Crystal & Symmetry & Functional & Remark & Result \\
\hline
tetragonal Sr$_2$Cu$_3$SiGe$_4$ & P$\bar{4}$m2, no. 115 & ML-DFT (r2SCAN) & - & ε$_2$^inter(1.25 eV) 17 \\
orthorhombic Mg$_4$Se$_3$S & Pmn2$_1$, no. 31 & ML-r2SCAN+rVV10 and r2SCAN & - & maximum effective transverse piezoelectric stress constant of a clamped thin film 0.5 C m⁻² \\
orthorhombic InSi$_4$B$_3$Pd$_{20}$ & Fmm2, no. 42 & ML-DFT (r2SCAN) & - & ε$_2$^inter(1.5 eV) 26 \\
orthorhombic PbSi(SeO$_3$)$_2$ & Pnma, no. 62 & ML-r2SCAN+U shifted to the HSE06 gap & - & refractive index extrapolated to infinite wavelength 2.0 \\
cubic CaLaSc$_4$ & F$\bar{4}$3m, no. 216 & ML-DFT (r2SCAN) & - & E$_{coh}$ per atom 3.6 eV/atom \\
tetragonal Y$_2$Co$_3$NiSi$_4$ & P$\bar{4}$m2, no. 115 & ML-DFT (r2SCAN) & probably metallic, and in good metals electrons carry most of the heat & amorphous limit of the lattice thermal conductivity 1.3 W m⁻¹ K⁻¹ \\
triclinic CsMn$_2$Tl$_2$F$_{10}$ & P1, no. 1 & ML-r2SCAN+U & - & ZPVE 40 meV/atom \\
monoclinic Zn$_2$FeZrO$_6$ & P2$_1$/c, no. 14 & ML-r2SCAN+U & - & elastic constant C$_{33}$ 265 GPa \\
cubic ScSrMo$_4$ & F$\bar{4}$3m, no. 216 & ML-DFT (r2SCAN) & - & transverse speed of sound 2.3 km/s \\
triclinic C$_{12}$H$_{13}$O$_3$ & P$\bar{1}$, no. 2 & ML-r2SCAN+rVV10 shifted to the HSE06 gap & - & direct absorption coefficient at 589 nm 0 per μm \\
interface of GaSb with GaP$_{0.1875}$Sb$_{0.8125}$, strained to InP (001) & - & ML-HSE06 + SOC & - & predicted band gap E$_g$ of GaP$_{0.1875}$Sb$_{0.8125}$ 0.8 eV \\
monoclinic C$_{12}$H$_{11}$N$_3$O$_5$ & P2$_1$, no. 4 & ML-r2SCAN+rVV10 shifted to the HSE06 gap & - & E$_{onset}$ (direct absorption, α = 1/μm) 3.1 eV \\
hexagonal Bi$_2$BrCl$_3$ & P$\bar{6}$m2, no. 187 & ML-r2SCAN+rVV10 & - & energy spacing of the two uppermost valence bands 0.49 eV \\
trigonal Ni$_3$Ga$_2$Pt & P$\bar{3}$m1, no. 164 & ML-DFT (r2SCAN) & - & optical reflectivity R at 450 nm 45 % \\
rhombohedral Cr$_4$CoGe & R3, no. 146 & ML-DFT (r2SCAN) & - & cell volume per atom 13 Å^3/atom \\
trigonal Ca$_3$As$_2$ & P$\bar{3}$m1, no. 164 & ML-r2SCAN+rVV10 and r2SCAN & - & electron–LO-phonon coupling constant α$_e$ 1.6 \\
tetragonal AgCd$_2$AlTe$_4$ & I$\bar{4}$2m, no. 121 & ML-r2SCAN+rVV10 & - & elastic constant C$_{11}$ 57 GPa \\
triclinic Ba$_2$ScN$_3$ & P$\bar{1}$, no. 2 & ML-DFT (r2SCAN) & - & electron polaron stabilization energy 102 meV \\
rhombohedral BaRuS$_3$ & R$\bar{3}$m, no. 166 & ML-PBEsol+U & - & highest polar longitudinal optical phonon frequency 400 1/cm \\
cubic Sr$_3$SbP & Pm$\bar{3}$m, no. 221 & ML-r2SCAN and r2SCAN+rVV10 & - & normal-incidence reflectance below the band gap 0.25 \\
orthorhombic CsScGeS₄ & No. 39 & ML-hybrid DFT (HSE06) & - & electronic polarisability 24 Å³ per formula unit \\
rhombohedral PaSr$_2$AlS$_6$ & R3, no. 146 & ML-r2SCAN shifted to the HSE06 gap & - & constringence 11 \\
tetragonal La$_4$Nb$_{14}$AlMoPt$_3$ & I4/mmm, no. 139 & ML-DFT (r2SCAN) & - & ε$_2$^inter(1.25 eV) 43 \\
tetragonal Ca$_3$La$_7$Zn$_6$Ag$_2$Rh$_2$ & P4/mmm, no. 123 & ML-DFT (r2SCAN) & - & universal anisotropy index A^U 0.28 \\